formula & space group & case & functional & formation energy of a close antisite pair [eV] \\
\hline
NbZnIn6N8 & #215 & Zn–In antisite pair, charge: 0 & ML-r2SCAN & -0.63 \\
Ca2AgN & #63 & Ca–Ag antisite pair, charge: 0 & ML-r2SCAN & 2.04 \\
Zr4Ge3Si & #11 & Ge–Si antisite pair, charge: 0 & ML-r2SCAN & 0.06 \\
B8As7P & #216 & As–B antisite pair, charge: 0 & ML-r2SCAN & 3.23 \\